Estimates for ideal, clean interfaces

Pm-3n V3Sn(110) on P213 RuSi(110) by ML-estimated r2SCAN+rVV10 (remark: this method failed a lab check: work of separation) => ideal work of separation (W_sep) 5.64 J/m²
cubic FeCo(110) with a tetragonal Ta2Se(001) overlayer by ML-estimated r2SCAN+rVV10 => ideal work of separation (W_sep) 1.31 J/m²